compound & space group & functional & result \\
\hline
Si6SnGeOs4 & C222_1 & ML-r²SCAN & hole eff. mass 0.54 m₀ \\
Ba5Sr6NiSn3S17 & P2_1 & ML-r2SCAN+rVV10 & hole eff. mass 14.7 m₀ \\
C7H5MgNO5 & P2_1/c & ML-r2SCAN+rVV10 & hole eff. mass 7.4 m₀ \\
Cd2GeTeSe3 & P1 & ML-r2SCAN+rVV10 & hole eff. mass 0.61 m₀ \\
Ge11H14ClAsO2 & P21 & ML-r2SCAN+rVV10 & hole eff. mass 1.97 m₀ \\
Zr2SiO6 & C2 & ML-r²SCAN & hole eff. mass 3.6 m₀ \\
Rb4NaLi3O4 & P1 & ML-r²SCAN & hole eff. mass 9.6 m₀ \\
Zr2SiN4 & P-6m2 & ML-r²SCAN & hole eff. mass 0.99 m₀ \\
Zn9Se8Cl2 & Pm & ML-r2SCAN+rVV10 & hole eff. mass 0.73 m₀ \\
Rb4GeSe4 & C2/c & ML-r2SCAN+rVV10 & hole eff. mass 5.2 m₀ \\
zirconyl sulfate & Pnma & ML-r²SCAN & hole eff. mass 2.22 m₀ \\
Zr2TeO6 & P2_1/c & ML-r²SCAN & hole eff. mass 2.68 m₀ \\
ordered ZnTe0.5S0.5 & P3m1 & ML-HSE06 with spin-orbit coupling where it matters, averaged at 300 K, over all directions & HSE06 mean hole effective mass mh* 0.50 m₀ \\
cadmium fluorosulfate & P-3 & ML-r²SCAN & hole eff. mass 5.0 m₀ \\
Mo5O4(AsO4)2 & C2 & ML-r2SCAN+U & hole eff. mass 4.2 m₀ \\
K2SrBe2F8 & R-3m & ML-r²SCAN & hole eff. mass 11.9 m₀ \\
Ba5Ag2As2S & P-1 & ML-r2SCAN+rVV10 & hole eff. mass 1.48 m₀ \\
Ra3AlAs3 & Pnma & ML-HSE06 with spin-orbit coupling where it matters, averaged at 300 K, over all directions & HSE06 mean hole effective mass mh* 1.02 m₀ \\
CaYAlSiO6 & Pc & ML-r²SCAN & hole eff. mass 3.14 m₀ \\
Dy3BeAlCr4S13 & P6_3 & ML-r²SCAN & hole eff. mass 2.74 m₀ \\
Ca6InCu2Bi3O18 & Cm & ML-r²SCAN & hole eff. mass 6.3 m₀ \\
RbZnBr3 & Pm-3m & ML-r²SCAN & hole eff. mass 0.91 m₀ \\
NaGaF6 & R-3 & ML-r²SCAN & hole eff. mass 22.0 m₀ \\
LaY2Sc4InO12 & Cm & ML-r²SCAN & hole eff. mass 2.08 m₀ \\